{"formula": "NaScO2", "sg": "P41212", "xc": "ML-r2SCAN", "static εr": 11.1}
{"formula": "IrBaRa2O6", "sg": "I4/m", "xc": "ML-r2SCAN", "modulus of elasticity in shear [GPa]": 30.2}
{"formula": "MnTiV4O12", "sg": "C2", "xc": "ML-r²SCAN+U", "ΔHf [eV atom⁻¹]": -2.49}
{"formula": "Im-3m Li(100) on Pbam PbZrO3(001)", "xc": "ML-r²SCAN+rVV10", "remark": "this method failed a lab check", "interfacial work of separation [J/m2]": 1.75}